Surrogate-model predictions

crystal; functional; remark; result
MAX-phase V2GaC(0001)/rhombohedral perovskite CsGeI3(11-20) interface; ML-r2SCAN+rVV10; this method failed a lab check: work of separation; work of interfacial separation 1.97 J/m²
I4/mmm TiH2(101) on Fd-3m PrPt2(100); ML-r2SCAN+rVV10; -; work of interfacial separation 2.46 J/m²
face-centered cubic Pt(111)/body-centered cubic V(110) interface; ML-r2SCAN+rVV10; -; work of interfacial separation 6.66 J/m²
In(101)/MgWO4(−111); ML-r2SCAN+rVV10; this method failed a lab check: a work of adhesion's change between two substrates; work of separation (WoS) 0.38 J/m²
R-3c Ni3C(01-12) on P6/mmm ScB2(10-11); ML-r2SCAN+rVV10; -; work of interfacial separation 4.06 J/m²
rhombohedral BaTiO3(11-20)/tetragonal SnO2(100) interface; ML-r2SCAN+rVV10; -; work of interfacial separation 1.5 J/m²
Pm-3m PrHg(110) on Cmm2 V2MoO8(010); ML-r2SCAN+rVV10; this method failed a lab check: work of separation; work of interfacial separation 3.14 J/m²
Cmcm CrB(010) on Fm-3m LiF(100); ML-r2SCAN+rVV10; this method failed a lab check: work of separation; work of interfacial separation 1.6 J/m²